# Values estimated by a neural network for possibly hypothetical materials (not calculations)

ML-DFT (r2SCAN) gives orthorhombic AlZn₄Th in Cmmm a 633 nm reflectance of 63.7 %.
ML-DFT (r2SCAN) gives tetragonal ordered HfZnCuIn₀.₅Ga₀.₅ in P4̄m2 a 633 nm reflectance of 50.3 %.
ML-DFT (r2SCAN) predicts that trigonal Ag₃Li₁₇Sb₆ in P31m has a 633 nm reflectance of 32.9 %.
ML-DFT (r2SCAN) gives monoclinic PtNi₂Ir₂ in C2/m a 633 nm reflectance of 75.4 %.
ML-DFT (r2SCAN) gives hexagonal Zn₆RhGe₂ in P6̄2m a 633 nm reflectance of 62.5 %.
ML-DFT (r2SCAN) predicts that trigonal Au₄Bi₂In₅Nb₆ in P3̄m1 has a 633 nm reflectance of 53.9 %.
ML-DFT (r2SCAN) gives tetragonal Hf₅Mg₄MnB₆W₄ in P4/mmm a 633 nm reflectance of 52.1 %.
ML-DFT (r2SCAN) gives La2Ga3Si2 in C2/m a 633 nm reflectance of 60.4 %.
ML-DFT (r2SCAN) predicts that orthorhombic Co₃Pt₂Sr in Cmcm has a 633 nm reflectance of 58.0 %.
ML-DFT (r2SCAN) gives monoclinic YRa₅O₆ in C2/m a 633 nm reflectance of 5.3 %.
ML-DFT (r2SCAN) gives tetragonal Mo₂VB₂ in P4₁ a 633 nm reflectance of 57.4 %.
ML-DFT (r2SCAN) gives Ba8PtAu4 in R-3m a 633 nm reflectance of 62.4 %.